Learned estimates of DFT results for materials that may not exist:

intermetallic YAg2Al20 (space group #227)
functional: ML-DFT (r2SCAN)
optical reflectivity R at 550 nm: 80.1 %